{"formula": "film of As(0001) on Ge2Sb2Te5(0001)", "xc": "ML-r2SCAN+rVV10 with HSE06 band edges", "remark": "this method failed a lab check", "Schottky barrier Φ_n [eV]": 0.00}
{"formula": "Fm-3m Ca(100) on Fm-3m LiF(100)", "xc": "ML-r2SCAN+rVV10 with HSE06 band edges", "remark": "this method failed a lab check", "Schottky barrier Φ_n [eV]": 3.92}
{"formula": "film of Ta(110) on CaO(100)", "xc": "ML-r2SCAN+rVV10 with HSE06 band edges", "remark": "this method failed a lab check", "Schottky barrier Φ_n [eV]": 0.99}
{"formula": "film of NbC(100) on GaSb(110)", "xc": "ML-r2SCAN+rVV10 with HSE06 band edges", "remark": "this method failed a lab check", "Schottky barrier Φ_n [eV]": 0.63}
{"formula": "film of TiB2(10-11) on RbCl(100)", "xc": "ML-r2SCAN+rVV10 with HSE06 band edges", "remark": "this method failed a lab check", "Schottky barrier Φ_n [eV]": 2.18}
{"formula": "film of Mo2N(001) on Sr2Ta2O7(010)", "xc": "ML-r2SCAN+rVV10 with HSE06 band edges", "remark": "this method failed a lab check", "Schottky barrier Φ_n [eV]": -0.06}
{"formula": "film of TiIr3(110) on LaCuO2(01-12)", "xc": "ML-r2SCAN+rVV10 with HSE06 band edges", "remark": "this method failed a lab check", "Schottky barrier Φ_n [eV]": 1.62}
{"formula": "film of IrSi(101) on GaGeTe(0001)", "xc": "ML-r2SCAN+rVV10 with HSE06 band edges", "remark": "this method failed a lab check", "Schottky barrier Φ_n [eV]": 0.38}
{"formula": "film of NiB(110) on ZrSe2(0001)", "xc": "ML-r2SCAN+rVV10 with HSE06 band edges", "remark": "this method failed a lab check", "Schottky barrier Φ_n [eV]": 0.17}
{"formula": "film of Pt(100) on BaZrO3(110), coincidence cell 2", "xc": "ML-r2SCAN+rVV10 with HSE06 band edges", "remark": "this method failed a lab check", "Schottky barrier Φ_n [eV]": 1.81}
{"formula": "Fm-3m Au(111) on P4/nmm PrSF(001)", "xc": "ML-r2SCAN+rVV10 with HSE06 band edges", "remark": "this method failed a lab check; 4f levels left out", "Schottky barrier Φ_n [eV]": 0.01}
{"formula": "film of SrAg5(0001) on SrZrN2(10-14)", "xc": "ML-r2SCAN+rVV10 with HSE06 band edges", "remark": "this method failed a lab check", "Schottky barrier Φ_n [eV]": -0.03}
{"formula": "film of FeCo(110) on monoclinic ZrO2(11-1)", "xc": "ML-r2SCAN+rVV10 with HSE06 band edges", "remark": "this method failed a lab check", "Schottky barrier Φ_n [eV]": 1.50}
{"formula": "film of Pd(111) on AlGaN2(010) [wurtzite (10-10)]", "xc": "ML-r2SCAN+rVV10 with HSE06 band edges", "remark": "this method failed a lab check", "Schottky barrier Φ_n [eV]": 2.50}
{"formula": "Pm-3m TaIr3(111) on P-3m1 Er2O2Se(0001)", "xc": "ML-r2SCAN+rVV10 with HSE06 band edges", "remark": "this method failed a lab check; 4f levels left out", "Schottky barrier Φ_n [eV]": 1.68}
{"formula": "film of Ta4N5(100) on PbZrO3(001)", "xc": "ML-r2SCAN+rVV10 with HSE06 band edges", "remark": "this method failed a lab check", "Schottky barrier Φ_n [eV]": 0.16}
{"formula": "film of VNi3(001) on MgSb2O6(001)", "xc": "ML-r2SCAN+rVV10 with HSE06 band edges", "remark": "this method failed a lab check", "Schottky barrier Φ_n [eV]": 0.23}
{"formula": "Pm-3m ZrIr3(111) on Fm-3m ZrO2(111)", "xc": "ML-r2SCAN+rVV10 with HSE06 band edges", "remark": "this method failed a lab check", "Schottky barrier Φ_n [eV]": 1.70}
{"formula": "film of Au(111) on GaP(110)", "xc": "ML-r2SCAN+rVV10 with HSE06 band edges", "remark": "this method failed a lab check", "Schottky barrier Φ_n [eV]": 1.34}
{"formula": "film of Hf2Te(100) on Sc2O3(110)", "xc": "ML-r2SCAN+rVV10 with HSE06 band edges", "remark": "this method failed a lab check", "Schottky barrier Φ_n [eV]": 1.07}
{"formula": "film of V2AlC(0001) on monoclinic HfO2(10-1)", "xc": "ML-r2SCAN+rVV10 with HSE06 band edges", "remark": "this method failed a lab check", "Schottky barrier Φ_n [eV]": 1.35}
{"formula": "film of AuSn(10-10) on t-ZrO2(001)", "xc": "ML-r2SCAN+rVV10 with HSE06 band edges", "remark": "this method failed a lab check", "Schottky barrier Φ_n [eV]": 1.04}
{"formula": "film of ZrSi(001) on HfO2(001) (Pbca)", "xc": "ML-r2SCAN+rVV10 with HSE06 band edges", "remark": "this method failed a lab check", "Schottky barrier Φ_n [eV]": 1.39}
{"formula": "film of Al(110) on tetragonal PbTiO3(100)", "xc": "ML-r2SCAN+rVV10 with HSE06 band edges", "remark": "this method failed a lab check", "Schottky barrier Φ_n [eV]": 0.26}
{"formula": "film of Ti3InN(100) on SiC2N4(100)", "xc": "ML-r2SCAN+rVV10 with HSE06 band edges", "remark": "this method failed a lab check", "Schottky barrier Φ_n [eV]": 2.85}
{"formula": "film of Cr3C2(001) on Cu2SnS3(010)", "xc": "ML-r2SCAN+rVV10 with HSE06 band edges", "remark": "this method failed a lab check", "Schottky barrier Φ_n [eV]": -0.20}
{"formula": "film of WSi2(001) on YNbO4(010)", "xc": "ML-r2SCAN+rVV10 with HSE06 band edges", "remark": "this method failed a lab check", "Schottky barrier Φ_n [eV]": 0.55}
{"formula": "P63/mmc Sr(10-10) on P-3m1 TiS2(0001)", "xc": "ML-r2SCAN+rVV10 with HSE06 band edges", "remark": "this method failed a lab check", "Schottky barrier Φ_n [eV]": 0.18}
{"formula": "film of TiIr3(110) on Ca2Sn(100)", "xc": "ML-r2SCAN+rVV10 with HSE06 band edges", "remark": "this method failed a lab check", "Schottky barrier Φ_n [eV]": 0.23}
{"formula": "film of TiSb2(112) on SrCu2O2(100)", "xc": "ML-r2SCAN+rVV10 with HSE06 band edges", "remark": "this method failed a lab check", "Schottky barrier Φ_n [eV]": 1.50}
{"formula": "film of Au(111) on InGaP2(112) [zincblende (110)]", "xc": "ML-r2SCAN+rVV10 with HSE06 band edges", "remark": "this method failed a lab check", "Schottky barrier Φ_n [eV]": 0.99}
{"formula": "film of PtCoO2(11-20) on Cu2ZnSiTe4(001)", "xc": "ML-r2SCAN+rVV10 with HSE06 band edges", "remark": "this method failed a lab check", "Schottky barrier Φ_n [eV]": 0.50}